At the ML-HSE06 on a learned potential's paths level, migration of the Ni interstitial in NiAl2O7B2 (No. 167) (ion charge: 2, path: the easiest) shows a migration barrier of 1.8 eV. According to ML-r2SCAN+U, OsTi4La7O21 (No. 158) has a mean electron effective mass of 8 electron masses. According to ML-GW (G₀W₀@r2SCAN), CuY3SiS7 (No. 173) has an estimated band gap of 2.9 eV. At the ML-r2SCAN+rVV10 level, W2SnSe4I2 (No. 164) shows a shear modulus of 23 GPa.